Crystal & Theory & Remark & Work of separation [J/m²] \\
\hline
InBi(001)/NaInSe$_{2}$(01$\bar{1}$2) & ML-r2SCAN+rVV10 & this method failed a lab check & 0.3 \\
Fm-3m Ir2P(110) on P63/mmc Mg(0001) & ML-r2SCAN+rVV10 & this method failed a lab check & 3.0 \\
FePd(001)/TiN(100) & ML-r2SCAN+rVV10 & this method failed a lab check & 2.5 \\
PrH$_{2}$(110)/Sc$_{2}$Se$_{3}$(001) & ML-r2SCAN+rVV10 & this method failed a lab check & 1.3 \\
BeSe(100)/GaP(110) & ML-r2SCAN+rVV10 & this method failed a lab check & 0.8 \\
Cu$_{3}$VSe$_{4}$(110)/K$_{2}$PtS$_{2}$(011), fit 2 & ML-r2SCAN+rVV10 & this method failed a lab check & 0.7 \\
NdAlO$_{3}$(01$\bar{1}$2)/Mg$_{2}$Sn(110) & ML-r2SCAN+rVV10 & this method failed a lab check & 1.6 \\
P-62m NaO(10-10) on Cmcm NiB(110) & ML-r2SCAN+rVV10 & this method failed a lab check & 2.4 \\
Pd$_{3}$Sn(111)/K$_{2}$HgO$_{2}$(001) & ML-r2SCAN+rVV10 & this method failed a lab check & 0.4 \\
Sc$_{4}$C$_{3}$(100)/rhombohedral MoS$_{2}$(0001) & ML-r2SCAN+rVV10 & this method failed a lab check & 1.2 \\
PbSe(110)/CoSi$_{2}$(111), fit 2 & ML-r2SCAN+rVV10 & this method failed a lab check & 1.1 \\
Pt(111)/KMgH$_{3}$(100) & ML-r2SCAN+rVV10 & this method failed a lab check & 1.5 \\
NbC(100)/hexagonal MoTe$_{2}$(0001) & ML-r2SCAN+rVV10 & this method failed a lab check & 0.7 \\
Be(0001)/RbO(013), fit 3 & ML-r2SCAN+rVV10 & this method failed a lab check & 0.5 \\
NbGe$_{2}$(10$\bar{1}$0)/K$_{2}$Te(111) & ML-r2SCAN+rVV10 & this method failed a lab check & 0.7 \\
PbS(100)/CsS(101) & ML-r2SCAN+rVV10 & this method failed a lab check & 0.4 \\